| compound | symmetry | functional | result |
|---|---|---|---|
| Cu4Mn2Fe3 | P-3m1 | ML-r2SCAN meta-GGA | imaginary part of the relative permittivity at 633 nm 13.9 |
| MoNiCuZn | P4mm | ML-r2SCAN meta-GGA | ε″ (interband, 5 eV) 9.1 |